Estimates from a network trained on simulations

| formula | space group | system | method | remark | result |
|---|---|---|---|---|---|
| Nd4FeOS6 | P63mc | (11-22) surface | an ML model of the study of adsorption in HSE06+D4 (starting from r2SCAN's structures) | - | adsorption energy of H by HSE06+D4 -0.24 eV |
| monoclinic KCu₂Sc₃Se₆ | C2/m | - | ML-DFT-r2SCAN | - | electronic permittivity by r2SCAN 8.3 |
| monoclinic NaLiYF₅ | P2₁/c | - | ML-DFT-r2SCAN | - | electronic permittivity 2.10 |
| monolayer WS2 on Nb2CS2 | - | - | ML-r2SCAN+rVV10 | - | unrelaxed work of separation 0.33 J/m² |
| CdF₂ (111)/Mg₂Sn (111) interface | - | - | ML-r2SCAN+rVV10 | this method failed a lab check | work of separation 1.10 J/m² |
| crystalline Ru₃Ti in contact with a-ZrO₂ | - | - | ML-DFT-r2SCAN | a learned potential made the glass; this method failed a lab check | effective work function 4.17 eV |
| orthorhombic Ca₈GaPt₈Se₃ | Immm | - | ML-DFT-r2SCAN | - | predicted band gap 0.00 eV |
| amorphous Ga0.6Y0.4O1.5 on Ge | - | - | ML-r2SCAN with hybrid band edges, after melting in r2SCAN | this method failed a lab check | electron barrier 1.36 eV |
| PrOI (001)/AlN (112̄0) | - | - | ML-r2SCAN+rVV10 with HSE06 band edges | 4f levels left out | valence offset (film less substrate) -0.53 eV |
| amorphous Al52La43Si5 oxide | - | - | ML-DFT-HSE06 | a learned potential made the glass | predicted gap with tail states 5.25 eV |
| trigonal MgHgSe₂ | P3m1 | neutral mercury vacancy (V_Hg), mercury-rich environment | ML-DFT-r2SCAN | - | formation energy 2.22 eV |
| Ag | Fm-3m | dilute W solute | ML-DFT-r2SCAN | - | heat of solution from its element 3.40 eV |
| amorphous Si–Y–Ta–O (16.2 at.% Si, 12.8 at.% Y, 5.5 at.% Ta and 65.5 at.% O) | - | - | an ML model of a learned potential | - | density 4.35 g/cm³ |
| CaMoF5 | P21/c | - | ML-r2SCAN+U | - | bulk modulus 48.7 GPa |
| Ni₃N (101̄1) on LaRhO₃ (110) | - | - | ML-r2SCAN+rVV10 with HSE06 band edges | this method failed a lab check | electron barrier 0.87 eV |
| tetragonal ZnRh₂O₄ | I4₁/amd | (001) facet | an ML model of the study of adsorption in HSE06 (starting from r2SCAN+rVV10's structures) | - | adsorption energy of O by HSE06 1.64 eV |
| GeC | C2/m | - | ML-r2SCAN+rVV10 | - | shear modulus 97 GPa |
| rhombohedral MgSiF₆ | R3̄ | - | ML-r2SCAN+rVV10 | - | shear modulus 46.2 GPa |
| monoclinic W₄Al₁₇ | C2/c | (110) facet | ML-DFT-PBEsol | - | surface energy 1.65 J/m2 |
| amorphous CoAlB (atomic ratio Co:Al:B = 78:11:11) | - | - | ML-DFT-r2SCAN | a learned potential made the glass | formation energy 0.00 eV/atom |
| MgTiN2 | P63/mmc | Mg and Ti on each other's sites, charge: 0 | ML-DFT-r2SCAN | - | energy to exchange two nearby atoms 0.73 eV |
| amorphous GaInAsSe (atomic ratio Ga:In:As:Se = 12:7:50:31) | - | - | ML-r2SCAN with HSE06's shift | a learned potential made the glass; this method failed a lab check | predicted Tauc gap 1.04 eV |
| Mg3B2Pt15Rh7 | P42/mcm | - | ML-DFT-r2SCAN | - | bulk modulus 235 GPa |
| SrₓCa₁₋ₓTiO₃ (x = 0.5)/LaₓY₁₋ₓScO₃ (x = 0.5) heterojunction, coherently strained to (001)-oriented Ba₀.₅Pb₀.₅HfO₃ | - | - | an ML model of a dielectric-dependent hybrid with spin–orbit coupling | this method failed a lab check | hole barrier from the first layer into the second 0.44 eV |
| BiZn3Te2 | I4/mmm | (110) surface | an ML model of the study of adsorption in HSE06 (starting from r2SCAN+rVV10's structures) | - | adsorption energy of S by HSE06 -0.09 eV |
| TiTe₂/single-layer PdSe₂ junction | - | - | ML-r2SCAN+rVV10 | - | unrelaxed work of separation 0.27 J/m² |
| orthorhombic LaIn₉RhC₃N₃ | Cmmm | - | ML-DFT-r2SCAN | - | plasma frequency 2.67 eV |
| Sr3CrTi2O9 | P63/m | at 300 K | ML-DFT-r2SCAN | - | isotopically pure lattice thermal conductivity 3.9 W/(m K) |
| orthorhombic Li₅AgO₄ | Fddd | (010) facet | ML-r2SCAN+rVV10 | - | surface energy 0.80 J/m2 |
| Re (0001) on YTaO₄ (010) | - | - | ML-r2SCAN+rVV10 with HSE06 band edges | - | electron barrier 1.17 eV |
| ZrAu5 | F-43m | - | ML-DFT-r2SCAN | - | phonon-limited resistivity at 300 K 61 μΩ cm |
| Bi₂MoO₆ (100)/BaS (100) | - | - | ML-r2SCAN+rVV10 with HSE06 band edges | - | valence offset (film less substrate) -1.24 eV |